Estimates, from a fitted model

For each compound: ML-estimated dielectric constant; ML-estimated bandgap [eV]; ML-estimated compression modulus [GPa]; ML-estimated highest zone-center phonon frequency [meV]; ML-estimated formation enthalpy [eV/atom]
Pb$_2$Cu$_{0.4}$Ba$_{0.6}$B$_2$O$_6$, 13.3, 2.42, 56, 170, -2.1
CaH$_2$O$_4$Se (#62), 7.6, 5.17, 40.0, 244, -1.7
AlGaLiO$_4$, 8.8, 5.69, 122, 96.3, -2.7
Ba$_5$Nb$_2$Sb$_2$Se$_{15}$ (#164), 26.4, 1.16, 33.2, 35.0, -1.3
B$_3$Ba$_4$Bi$_6$NdO$_{19}$, 25.8, 3.00, 63, 144, -2.3
KAs$_{0.81}$Ta$_{0.19}$O$_3$, 8.7, 4.42, 32.5, 120, -2.0
Cu$_2$MgO$_6$W, 13.2, 2.39, 115, 108, -1.9
KTi1.5Pt0.5BiO6, 90, 2.61, 98, 101, -2.2
Ba3I2CuO9 (P-3m1), 13.2, 2.34, 61, 94.4, -1.8
CdO$_{10}$Rb$_6$Tb$_2$Yb$_2$, 13.9, 3.54, 73, 72.6, -2.6
Zn2V2S7, 12.1, 1.26, 40.3, 57.9, -0.8
Cl$_{0.95}$I$_{0.05}$, 4.07, 2.77, 7.5, 64.9, -0.14
Bi0.55Pr0.45VO4, 24.2, 2.50, 97, 110, -2.5
RbIrO3Br, 7.1, 1.24, 21.6, 95.5, -1.1
Al$_6$O$_{13}$Zn$_4$, 8.6, 5.82, 202, 94.8, -2.9
rubidium copper trifluoride, 7.0, 3.24, 48.5, 60.2, -2.4
Br$_2$CuS$_2$Sr$_2$, 10.3, 1.53, 38.4, 39.7, -1.8
Sr1.4Ba0.6TaInLa0.036O6.05, 24.6, 4.10, 151, 101, -3.0
BaGe$_4$HfK$_4$O$_{13}$, 8.8, 4.86, 62, 110, -2.4
C$_3$Cd$_2$Si$_4$, 17.7, 1.45, 128, 96.6, 0.05
GeHoO$_6$Ta, 19.0, 4.46, 180, 108, -3.0
As$_4$CuO$_{11}$, 7.8, 3.14, 58, 125, -1.3
Al$_4$O$_{13}$Rb$_{14}$, 8.9, 4.03, 41.3, 83.4, -2.2
Ca$_2$O$_6$PrTa, 28.3, 4.44, 141, 94.7, -3.5